About these data: all values are estimated by a machine-learned model of the named method and are neither calculated nor measured. Some random noise has been added.

In estimated HSE06, the Eb for neutral pair from neutral constituents (isolated defects minus complex) associated with a pair made of a substitutional Al impurity at the Zr site and an O interstitial in baddeleyite (ZrO2) is about 0.89 eV.
At the estimated HSE06 level, the defect binding energy (pair and separate parts all uncharged, positive means bound) for one oxygen atom adsorbed on the sheet as a nearest neighbour of an extra copper atom on the monolayer in monolayer MoSe2 is 1.8 eV.
According to estimated HSE06, the E$_{bind}$ (neutral defects, energy cost of separating the pair) for Bi on O's site next to Ge on Y's site in cubic Y2O3 (Ia-3) equals 4.9 eV.
For a nearest-neighbor H_O–Mo_i pair in sinoite (disilicon dinitride oxide), the estimated HSE06 pair binding energy (neutral defects, positive = bound) is 3.78 eV.
The estimated HSE06 value of the binding energy (neutral pair relative to its separate neutral parts, positive if bound) for an extra aluminum atom on the monolayer adjacent to a single nitrogen atom replacing Se in monolayer MoSe2 is 2.8 eV.
Turning to V_Al–N_As in aluminum arsenide, the estimated HSE06 binding energy E_b (isolated defects minus complex) for neutral pair from neutral constituents amounts to 0.7 eV.
